Approximate values from a learned model:

According to ML-r2SCAN with HSE06 band edges, Li vacancy in LiAsO2 (space group Cc) (remark: further charges may be stable) has a trap level Et − Ev (0/-) of 1.19 eV.

At the ML-HSE06+D3 level, Li2InGaAs2 (space group Cm) shows a static k value of 18.0.

According to ML-r2SCAN+rVV10, Mg2CdSnSb6S13 (space group No. 2) has a modulus of rigidity (G) of 18.4 GPa.

At the ML-r2SCAN with HSE06's shift level, amorphous Te39Ti30Ta16Ge15 oxide (remark: a learned potential made the glass; this method failed a lab check) shows a predicted Tauc optical gap of 3.86 eV.

At the ML-r2SCAN+rVV10 level, Ga(010) on a B-terminated AlB2(10−14) substrate (remark: this method failed a lab check) shows a work of separation of 2.01 J m-2.

At the ML-rev-vdW-DF2 level, PoSSe (space group No. 11) shows a predicted VBM–CBM gap of 0.31 eV.

At the ML-DFT-HSE06 level, Zn2CuSbO6 (space group No. 15) shows a predicted VBM–CBM gap of 2.37 eV.

According to ML-r2SCAN+rVV10, orthorhombic BeSiN2(010) grown on tetragonal KN3(101) (remark: this method failed a lab check) has a work of separation of 0.91 J m-2.